## MgSrP3O2N5 (P21/c, no. 14), substitutional Li impurity at the Sr site
ML-DD-RSH-CAM results
remark: further charges may be stable
acceptor level (0/-1) above Ev: 1.40 eV

## scandium zirconium oxide Sc2Zr2O7 (C2/m, no. 12), substitutional N impurity at the O site
ML-r²SCAN with HSE06 band edges results
remark: further charges may be stable
donor level (+1/0) above Ev: 1.92 eV

## R-3 ZnTiO3(0001) on Fm-3m Na2O(110)
ML-r²SCAN+rVV10 with HSE06 band edges results
hole barrier from the film into the substrate: -1.40 eV

## Ti5Pd4P4 (I4/m)
ML-r2SCAN results
modulus of rigidity (G): 72 GPa

## Pmc21 AlGaN2(110) [wurtzite (10-10)] on Fm-3m MgO(100)
ML-r²SCAN+rVV10 with HSE06 band edges results
hole barrier from the film into the substrate: 1.29 eV

## Hg0.25Cd0.75Te/ZnTe heterostructure on a (001) Zn0.125Cd0.875Te substrate
ML-HSE06 with spin–orbit coupling results
remark: this method failed a lab check
hole barrier from the first layer into the second layer: -0.02 eV

## CoSr2P3SeO2 (P61, no. 169), Co vacancy migration, ion charge: 3, path: the easiest
ML-r²SCAN on a learned potential's paths results
migration barrier: 1.55 eV

## MoMgTeO6 (P21212, no. 18), substitutional Ti impurity at the Mg site
ML-HSE06 results
remark: further charges may be stable
donor level (+1/0) above Ev: 3.55 eV